Learned estimates of DFT results for materials that may not exist:

- Ca₁₀Ir₉Ru₆Cl₁₈O₂₇ in Im3̄, cubic: ML-r2SCAN estimated band-gap energy 0.0 eV
- RbNa₃Ga₄Te₈ in Cc, monoclinic: ML-r2SCAN+rVV10 formation enthalpy -0.7 eV per atom
- Si₂N₂O (010)/Sr₂B₂O₅ (001) heterojunction, fit 2: ML-r2SCAN+rVV10 with HSE06 band edges valence-band edge of Si₂N₂O above that of Sr₂B₂O₅ 1.0 eV
- Sc₃Te₄ in Pm3̄m, cubic: ML-r2SCAN bulk modulus B 56 GPa